| Crystal | Symmetry | Theory | Cohesive energy with spin-orbit coupling [eV/atom] |
|---|---|---|---|
| Ce3GaAl3Sn2 | P-62m | ML-DFT (r2SCAN) | 4.1 |
| CaGe2PtO6 | Cmmm | ML-DFT (r2SCAN) | 5.0 |
| Fe4Pd5Ir | P4/mmm | ML-DFT (r2SCAN) | 4.6 |
| Pt7Cu2Ce3 | R-3m | ML-DFT (r2SCAN) | 5.5 |
| IrLuGe | Pnma | ML-DFT (r2SCAN) | 5.8 |
| ordered K0.5Li1.5BaGeS4 | I-42m | ML-DFT (r2SCAN) | 4.0 |
| Nb3Au4PdBa2 | R3m | ML-DFT (r2SCAN) | 4.5 |
| RhPt2S4 | Imma | ML-DFT (r2SCAN) | 4.3 |
| RhFe3Ti2 | P63/mmc | ML-DFT (r2SCAN) | 5.0 |
| Ta2PaB3O12 | P-1 | ML-DFT (r2SCAN) | 7.1 |
| IrNiFe3Al5Mn2Y2 | P-4m2 | ML-DFT (r2SCAN) | 4.5 |
| Ta3Rh | Pm-3n | ML-DFT (r2SCAN) | 7.3 |
| InPt4Sc2Si | Amm2 | ML-DFT (r2SCAN) | 5.5 |
| AuPt2O | Cmcm | ML-DFT (r2SCAN) | 4.2 |
| Sr3Si6NiIrPt2Rh2 | P4/nmm | ML-DFT (r2SCAN) | 5.2 |
| PtIr3Ti4 | P4/mmm | ML-DFT (r2SCAN) | 6.3 |
| Ru4HfY3 | P4/mmm | ML-DFT (r2SCAN) | 5.8 |
| NiCa2Sb | Fm-3m | ML-r²SCAN+rVV10 | 3.6 |
| PtRh2Co | P4mm | ML-DFT (r2SCAN) | 5.1 |
| ScYSb | P-31m | ML-DFT (r2SCAN) | 4.4 |
| Bi2La2RaS | P4/mmm | ML-r²SCAN+rVV10 | 4.4 |
| NaPtO2 | C2/m | ML-DFT (r2SCAN) | 4.0 |
| Ni3Rh4Cr2 | C2/m | ML-DFT (r2SCAN) | 4.7 |
| Pb10O4(BO3)3Br3 | Cc | ML-DFT (r2SCAN) | 4.2 |
| Be2CdCaF8 | I-4m2 | ML-DFT (r2SCAN) | 4.9 |
| ordered Ti7Ta0.5Nb0.5 | Amm2 | ML-DFT (r2SCAN) | 4.8 |
| Ag6Au2Zn | C2/m | ML-DFT (r2SCAN) | 2.9 |
| C8H12Br2Te | C2/c | ML-r²SCAN+rVV10 | 4.2 |
| ScBiCl6 | C2 | ML-r²SCAN+rVV10 | 3.5 |
| Ni4RuPt3 | C2/m | ML-DFT (r2SCAN) | 5.0 |
| Y3MgSb | Cmcm | ML-DFT (r2SCAN) | 3.9 |
| Ba2SrZr2O7 | I4/mmm | ML-DFT (r2SCAN) | 6.5 |